Neural-network predictions for materials that may not exist (not calculations)

When hexagonal V3AlN2 (P63/mmc, #194) is calculated with ML-rev-vdW-DF2, the total DOS at the Fermi energy is 0.69 per eV per atom.
We ran ML-DFT-r2SCAN on rhombohedral Cs2Sr(TeO3)2 (R-3m, #166) and found that its effective hole mass along the crystallographic c axis is 5.2 m_e.
We ran ML-DFT-r2SCAN on orthorhombic BaSb4Ga6 (Fmm2, #42) and found that its imaginary part of the interband dielectric function at 5 eV is 7.00.
We ran ML-r2SCAN+rVV10 on SrSe2S (P-421m) and found that its E is 55 GPa.
When tetragonal AlNiTe (P4/nmm, #129) is calculated with ML-r2SCAN+rVV10, the ρ × λ (best axis) is 12.5 ×10⁻¹⁶ Ω m².
When cubic Ca6HfS8 (Fm-3m, #225) is calculated with ML-DFT-HSE06, the electronic polarizability αe is 46.7 Å³ per formula unit.
We ran ML-r2SCAN with HSE06 band edges on As on O's site in MgCd3O4 (P-43m) (in the growth that favours it most) (remark: further charges may be stable) and found that its E_form at the VBM (q = +1) is 1.69 eV.
When rhombohedral ZrSTe (R3, #146) is calculated with ML-r2SCAN+rVV10, the vibrational Helmholtz free energy at 200 K is 5.9 meV per atom.
When orthorhombic PbBi2Cu3P2 (Cmmm, #65) is calculated with ML-DFT-r2SCAN, the average volume per atom is 21.4 Å^3/atom.
We ran ML-DFT-r2SCAN on LaPtGa6 (P4/mmm) and found that its reflectivity for light of wavelength 450 nm is 57.2 %.
We ran ML-DFT-r2SCAN on trigonal InTiPtO6 (P312, #149) and found that its net spin moment is 0.096 μ_B/atom.
We ran ML-DFT-HSE06 on NaV2(P2O7)2 (P-1) and found that its predicted Eg (direct) is 1.49 eV.
When rhombohedral Al3Fe14Si4Ir2W (R3m, #160) is calculated with ML-DFT-r2SCAN, the reflectivity for light of wavelength 650 nm is 56.1 %.
We ran ML-DFT-r2SCAN on LaZrIr (Pnma) and found that its DOS(EF) (with SOC) is 0.89 per eV per atom.
We ran ML-r2SCAN+rVV10 on triclinic Sc24Zn3GaGe8Se12 (P-1, #2) and found that its largest intraband plasma frequency is 2.24 eV.
When Ni5PtFe2 (Cmmm) is calculated with ML-DFT-r2SCAN, the average interband contribution to Im(ε) in the 800–2500 nm range is 38.4.
When tetragonal Ba2LaY2 (P4/mbm, #127) is calculated with ML-DFT-r2SCAN, the E_coh is 3.10 eV atom⁻¹.
When tetragonal In6Al7 (P4mm, #99) is calculated with ML-DFT-r2SCAN, the reflectivity for light of wavelength 450 nm is 91.0 %.
We ran ML-DFT-r2SCAN on Eu5Zn2Cu3Po5O5 (Pmmn) and found that its saturation magnetization is 0.921 T.
When the orthorhombic Ti9Se2 (010)/tetragonal LaCuOS (101) interface is calculated with ML-r2SCAN+rVV10 with HSE06 band edges (remark: this method failed a lab check), the p-type barrier height is 1.70 eV.
We ran ML-r2SCAN+rVV10 and r2SCAN on Mg4Te3S (Pmm2) and found that its absolute value of the hydrostatic piezoelectric modulus dh is 0.24 pC/N.
We ran ML-HSE06 + SOC on the GaAsSb (Sb fraction 0.75)/InAsP (P fraction 0.5) heterojunction, strained to GaAs (001) and found that its predicted energy gap of GaAs0.25Sb0.75 is 0.60 eV.
When triclinic SrAgS2O8 (P-1, #2) is calculated with ML-DFT-r2SCAN, the E_coh is 4.52 eV atom⁻¹.
We ran ML-DFT-r2SCAN on hexagonal K2NaC6N9 (P63/m, #176) and found that its effective mass of conduction electrons within the a–b plane is 0.85 m_e.